compound & space group & method & remark & predicted E$_g$ [eV] \\
\hline
VMoIrSi & F-43m & ML-DFT-r2SCAN & - & 0.00 \\
Mo2 O8 Pr1 Tl1 & P$\bar{1}$ & ML-DFT-r2SCAN & 4f levels left out & 3.27 \\